Estimates, from a fitted model

Columns: ML-estimated thermal conductivity [W/mK]; ML-estimated average atomic volume [Å³]
Tl3SbSe3 is 0.32 29.5
DySbS4 is 1.5 23.5
Al2S2Te is 2.9 25.3
BaTiHgSe4 is 0.52 28.9
tetragonal Si3PdP4 (space group I-42m) is 10 17.92
NbK7S6 is 1.0 30.2
MgGeAu2 is 33 17.48
InSnS3 is 1.1 23.2
Ba2.4La0.001F0.6 is 5.5 50.6
rhombohedral BaLaTi2O6 (space group R-3c) is 5.7 12.61
Zr0.4Ge0.6N0.91 is 9 13.54
CuNb2S3I is 1.4 20.5
hexagonal Sc2Co12P6.92As0.08 (space group P-6) is 4.1 11.75
LaGaCo is 4.6 20.5
tetragonal CsAgI2 (space group I4/mcm) is 0.27 41.2
K4TeCl8 is 0.53 29.9